Surrogate-model predictions for possibly hypothetical materials (not calculations):

With ML-DFT (r2SCAN), we obtain for tetragonal In2 Pt4 Si3 [I-4m2] a shear modulus μ of 42.8 GPa.
With ML-HSE06 + SOC, we obtain for the GaAs/In0.125Al0.5Ga0.375As interface, (001) orientation, at the in-plane lattice constant of AlP (remark: this method failed a lab check) a CBO (In0.125Al0.5Ga0.375As relative to GaAs) of -0.13 eV.
Calculations on Rh5Fe2S8 [P2] with ML-DFT (r2SCAN) yield a predicted VBM–CBM gap of 0.00 eV.
With ML-hybrid DFT (HSE06), we obtain for rhombohedral Be2 O9 V3 Zn1 [R-3m] a high-frequency dielectric constant ε∞ of 5.11.
Calculations on the (21-30) surface of HfTi2 [P6/mmm] with ML-DFT (LDA) yield a surface energy per unit area of 2.35 J/m².
With ML-DFT (r2SCAN), we obtain for rhombohedral Ca4 Pd2 Rh1 [R-3m] a formation enthalpy of -0.50 eV atom⁻¹.
Calculations on Pt(111) on Ta-ended TaN(10−11) (tungsten carbide structure) with ML-r2SCAN+rVV10 (remark: this method failed a lab check) yield an interface separation energy of 5.44 J/m².
With ML-r2SCAN+U, we obtain for triclinic F24 Mg4 Mn3 Pd1 [P1] (absolute temperature 300 K) a lattice thermal conductivity κl in the absence of isotopic disorder of 3.5 W m⁻¹ K⁻¹.
With ML-DFT (r2SCAN), we obtain for orthorhombic Au3 F12 K2 Rb1 [Immm] a high-frequency dielectric constant ε∞ of 2.36.
Calculations on Mn3Be4V4O17 [I4cm] (at 300 K) with ML-r2SCAN+U yield a lattice thermal conductivity κl in the absence of isotopic disorder of 5.2 W m⁻¹ K⁻¹.
Calculations on a-Nb45Si52Sb3 (at.%) with ML-r2SCAN+rVV10 (remark: a learned potential made the glass) yield a formation energy per atom of -0.27 eV atom⁻¹.
Calculations on orthorhombic Ca1 Mo2 O5 [Cmcm] with ML-r2SCAN+U yield a predicted VBM–CBM gap of 1.21 eV.
With ML-DFT (r2SCAN), we obtain for the (11-1) surface of Na4Sr2GeP4 [P21] an IP of 2.88 eV.
Calculations on rhombohedral Ca4 Hf1 O6 [R-3c] with ML-DFT (r2SCAN) yield an effective mass of electrons of 1.48 m_e.
With ML-RPBE, we obtain for a (02-21)-oriented rhombohedral C5 Ge9 Ti4 W16 surface [R-3m] an oxygen adsorption energy calculated with the RPBE functional of -1.45 eV.
Calculations on tetragonal Ga2 Ru1 Zn1 [P-42_1m] with ML-hybrid DFT (HSE06) yield a predicted VBM–CBM gap of 0.50 eV.